Y3GaPo6 (P3m1) was studied in ML-HSE06, where its predicted band gap equals 0.4 eV. Within ML-r2SCAN+rVV10 with HSE06 band edges, cobalt replacing iron in Cs1 Fe4 Te4 (Pmmm) (at the chemical potential limit most favorable to the defect) (remark: further charges may be stable) is found to have a defect formation energy E^f for a mid-gap Fermi level of 0.5 eV. Ag1 Cs1 K4 P2 (P6_3/mmc) was studied in ML-r2SCAN and r2SCAN+rVV10, where its static dielectric constant ε0 equals 11. Mn on Tb's site in CsTbZnSe3 (Cmcm) was studied in ML-HSE06 (remark: further charges may be stable; 4f levels left out), where its acceptor ionization energy (-1/0) equals 0.6 eV. Within ML-r2SCAN, a LaRu2/In2AsP(001) Schottky junction is found to have an interfacial energy γ of -1.6 J/m2. Within ML-r2SCAN+rVV10, amorphous HfO2–SiO2–La2O3 (73.8 mol% HfO2, 19.3 mol% SiO2, 7 mol% La2O3) (remark: a learned potential made the glass) is found to have an elastic modulus (E) of 120 GPa. the tetragonal WSi2(001)/tetragonal VNi3(112) interface was studied in ML-r2SCAN+rVV10 (remark: this method failed a lab check), where its ideal work of separation (W_sep) equals 4.7 J/m2. Within ML-r2SCAN+rVV10 with HSE06 band edges, P4/nmm SnO(001) on Pm-3m SrZrO3(100) is found to have a valence band offset (SnO relative to SrZrO3) of 1.7 eV. Within ML-r2SCAN with HSE06 band edges, Ta vacancy in ZnTaO3 (P-31m) (remark: further charges may be stable) is found to have a (0/+1) level relative to the valence band maximum of 0.3 eV. A neutral germanium monovacancy in Ga2 Ge2 Sr1 (I4/mmm) (Ge-rich chemical potentials) was studied in ML-r2SCAN, where its ΔEf equals 0.3 eV. NbPt2 on CdSe(0001) was studied in ML-r2SCAN with HSE06 band edges (remark: this method failed a lab check), where its electron injection barrier equals -0.3 eV. Cs2 H4 Ni1 (P4_2/mnm) was studied in ML-r2SCAN, where its heat of formation equals -0.3 eV/atom.